ML-r2SCAN meta-GGA gives HfYAl2 (Cmmm) an interband ε2 at 1 eV of 30.4.
ML-r2SCAN meta-GGA gives Ba5Er4Ag4 (I4/m) an interband ε2 at 1 eV of 30.6.
ML-r2SCAN meta-GGA predicts that Ca4AuIn3 (Pmm2) has an interband ε2 at 1 eV of 25.8.
ML-r2SCAN meta-GGA predicts that La2IrGa7 (P-4m2) has an interband ε2 at 1 eV of 40.2.
ML-r2SCAN meta-GGA gives Y4PdIn (F-43m) an interband ε2 at 1 eV of 32.5.
ML-r2SCAN meta-GGA gives Hf2GaNi (P4/mmm) an interband ε2 at 1 eV of 36.0.
ML-r2SCAN meta-GGA gives Ca4Mg (C2/m) an interband ε2 at 1 eV of 15.0.
ML-r2SCAN meta-GGA gives Th6Ga10Ni9Ge10 (R3m) an interband ε2 at 1 eV of 30.7.